None of the values below was calculated or measured; each is a machine-learned estimate of what the named method would yield. Some random noise has been added.

In this work, the total binding energy for a dopant-vacancy complex of composition Bi2AsV in germanium (remark: all defects neutral) at the ML-HSE06 level is about 4.7 eV.
ML-HSE06 | a complex of a substitutional Br atom and a substitutional C atom at nearest-neighbour separation in silicon | pair binding strength (energy by which the neutral pair lies below its separate neutral constituents) | 1.6 eV
The pair binding energy (energy of the isolated neutral defects minus that of the neutral pair) for a single Ru atom replacing Si directly beside the Nb-on-Si substitution in Si, according to ML-HSE06, is about 2.12 eV.
The ML-HSE06 result for the pairwise binding energy of a defect pair in SiGe, ordered as zinc blende (the real alloy is random) with one Pd atom in an interstitial position next to the Na interstitial (remark: all defects neutral) is 0.9 eV.
The ML-HSE06 functional places the binding energy of the added interstitial for the defect in silicon made by adding an extra B atom between lattice sites to a vacant site bordered by four S in substitutional positions (remark: all defects neutral) at 1.5 eV.
Question: For an interstitial Mo atom bound to a complex of one vacancy and two Te on adjoining lattice sites in Ge (Fd-3m), what is the interstitial binding energy (relative to the existing neutral cluster and a distant neutral interstitial, positive if bound) in ML-HSE06? Answer: 2.06 eV.
For the nearest-neighbour configuration of the N_i defect and the As-on-Ge substitution in SiGe, ordered as zinc blende (the real alloy is random) (remark: all defects neutral), we find the ML-HSE06 defect-defect binding energy to be 0.96 eV.
Based on ML-HSE06, the total complex binding energy (summed formation energies of the neutral constituents minus that of the neutral cluster) for the dopant-decorated vacancy SNV in Ge is estimated at 4.2 eV.
Note that the ML-HSE06 pairwise binding energy for substitutional Ca immediately neighbouring In substituting for Ge in Ge (remark: all defects neutral) is 0.47 eV.
In this work, the binding energy (separated minus paired, all defects neutral) for the 1NN complex of vanadium on the Si sublattice with the B_Si substitutional defect in Si at the ML-HSE06 level is 1.6 eV.
The pair binding energy that ML-HSE06 assigns to the first-neighbour pair formed by the Cr_Ge substitutional defect and the Re-on-Ge substitution in Ge (Fd-3m) (remark: all defects neutral) is 1.93 eV.
Note that the ML-HSE06 interstitial-to-cluster binding energy for the defect in silicon made by adding Pt at an interstitial site to the SbV cluster (remark: all defects neutral) is about 4.1 eV.
This section concerns a complex of one vacancy and three Sn on adjoining lattice sites in Si with the Ag interstitial attached, whose trapping energy (energy released when the neutral cluster binds one more neutral interstitial) in ML-HSE06 is about 2.5 eV.
ML-HSE06 | Si containing an extra Mn atom between lattice sites attached to a dopant-vacancy complex of composition N4V | incremental binding energy (separate cluster and interstitial minus the combined complex, all neutral) | about 0.91 eV
At the ML-HSE06 level, the binding energy (separated minus paired, all defects neutral) for the Pt-on-Ge substitution and the Ru_i defect side by side in Ge is 1.60 eV.
ML-HSE06 puts the defect-pair binding energy (all species neutral, positive for attraction) for a complex of the Ru_i defect and interstitial Ru at nearest-neighbour separation in SiGe at 0.6 eV.
The predicted pair dissociation energy (energy needed to split the neutral pair into isolated neutral defects) for SiGe, ordered as zinc blende (the real alloy is random) with the V_Si defect sitting right next to the Nb interstitial, using ML-HSE06, is 2.4 eV.
For the nearest-neighbour pair of the Cr_i defect and a vacant Si site in SiGe, ordered as zinc blende (the real alloy is random) (remark: all defects neutral), the ML-HSE06 pair binding energy is 2.7 eV.
